Values estimated by a neural network for materials that may not exist (not first-principles results)

| crystal | symmetry | functional | remark | result |
|---|---|---|---|---|
| Sr7Pb2Ta2N6 | C2 | ML-r²SCAN and r²SCAN+rVV10 | - | total (electronic + ionic) dielectric constant 17 |
| C18H17N3O | P21 | ML-r²SCAN+rVV10 | - | predicted band gap 3.0 eV |
| Si0.74Sc0.26OxNy glass (N/(N+O) = 0.11) | - | ML-r2SCAN | a learned potential made the glass | predicted bandgap with tail states 3.6 eV |
| amorphous Ge32Se43Te25 | - | ML-r²SCAN with HSE06's shift | a learned potential made the glass; this method failed a lab check | predicted Tauc bandgap E_g 1.0 eV |
| TmW6S8 | R-3 | ML-r2SCAN | - | Drude plasma energy ħΩ_p 1.6 eV |
| orthorhombic La4YSc | #65 | ML-r2SCAN | - | shear modulus G 18 GPa |
| Zr2MoMg | Fm-3m | ML-r2SCAN | - | heat of formation 0.1 eV per atom |
| crystalline NbAlC2 on amorphous Al2O3 | - | ML-r2SCAN | a learned potential made the glass; this method failed a lab check | metal gate effective work function 3.7 eV |
| TiTe2/BiOI monolayer contact | - | ML-r²SCAN+rVV10 | - | W_ad (unrelaxed) 0.2 J m⁻² |
| rhombohedral KGdTe2(10-14) | #166 | ML-BEEF-vdW, on RPBE's structures | - | BEEF-vdW chlorine adsorption energy E_ads -0.4 eV |
| LaSn3/CdTe(001) metal-semiconductor junction | - | ML-r2SCAN | - | areal energy density of the interface -0.4 J m⁻² |
| tetragonal Sr4V2Ga26Pt15 | #139 | ML-r2SCAN | - | heat of formation -0.7 eV per atom |